ML estimates (not first-principles results):

Crystal  Space group  Method  Clamped-ion polarisability [Å³ per formula unit]
sodium zinc phosphide NaZnP  P4/nmm, #129  ML-DFT-r2SCAN  9.4
Rb2ScPuO6  Fm-3m  ML-DFT-HSE06  18.4
praseodymium ruthenium oxide Pr$_{3}$RuO$_{7}$  Amm2, #38  ML-DFT-r2SCAN  22.0
Sr$_{2}$Nd$_{2}$Ti$_{6}$Ga$_{2}$Sn$_{7}$O$_{34}$  P3m1, #156  ML-r2SCAN+U and HSE06  61.4
Na3NbTe2Se2  Cmm2  ML-r2SCAN and r2SCAN+rVV10  33.8
Sr$_{2}$Hf$_{3}$SnSe$_{7}$S$_{3}$  P1, #1  ML-r2SCAN and r2SCAN+rVV10  64.8
potassium chloride KCl$_{2}$  Pnna, #52  ML-DFT-HSE06  8.5
BiYNiTe2S  Cmcm  ML-DFT-r2SCAN  29.2
gadolinium zirconium niobium oxide GdZr$_{2}$NbO$_{8}$  Cm, #8  ML-DFT-r2SCAN  19.8
sodium selenide Na$_{2}$Se$_{3}$  Fmmm, #69  ML-r2SCAN and r2SCAN+rVV10  19.3
BaNiGe2O6  C2/c  ML-r2SCAN+U and HSE06  14.1
tin molybdenum selenide SnMo$_{8}$Se$_{16}$  P$\bar{1}$, #2  ML-DFT-HSE06  79
Nd$_{3}$UO$_{6}$F$_{3}$  P6$_{3}$/m, #176  ML-DFT-r2SCAN  21.4
strontium bismuth gold selenide Sr$_{2}$BiAuSe$_{5}$  Pnna, #52  ML-DFT-HSE06  44.1
Ba3W2O9  R-3c  ML-DFT-HSE06  23.4
GeOS  P1, #1  ML-DFT-HSE06  6.7
MgB$_{2}$C$_{2}$  Cmce, #64  ML-DFT-r2SCAN  8.6
LiMgPO4  Cmcm  ML-DFT-r2SCAN  5.76
gallium niobium oxide GaNbO$_{4}$  C2/m, #12  ML-DFT-r2SCAN  9.3
BaCaZrMnSe$_{5}$  Cmcm, #63  ML-r2SCAN+rVV10 and PBEsol+U  39.3
ZnIn3GaTe3Se3  R-3  ML-r2SCAN and r2SCAN+rVV10  57.0
Ba$_{4}$In$_{2}$O$_{2}$S$_{5}$  P4/mbm, #127  ML-DFT-HSE06  43.9
BiSiSbO$_{6}$  P312, #149  ML-DFT-HSE06  13.2
SrVO$_{2}$(PO$_{4}$)  P2$_{1}$/c, #14  ML-DFT-HSE06  11.8
BaGd$_{4}$Sb$_{8}$O$_{21}$  R3m, #160  ML-PBEsol+U  65.2
radium hafnium tin oxide Ra$_{2}$HfSnO$_{6}$  Fm$\bar{3}$m, #225  ML-r2SCAN and r2SCAN+rVV10  18.2
NaNiPO$_{4}$  Cmcm, #63  ML-r2SCAN+U and HSE06  7.0
Ag3NbS2Se2  Cmm2  ML-r2SCAN and r2SCAN+rVV10  31.1
copper yttrium fluoride CuY$_{2}$F$_{8}$  Fmm2, #42  ML-DFT-r2SCAN  11.0
calcium neptunium oxide Ca$_{2}$Np$_{2}$O$_{7}$  Imma, #74  ML-DFT-HSE06  19.3
La4Mg3ZnO16  I41/a  ML-r2SCAN+U and HSE06  31.1
LaNb$_{3}$(PO$_{4}$)$_{6}$  R3, #146  ML-DFT-r2SCAN  50.0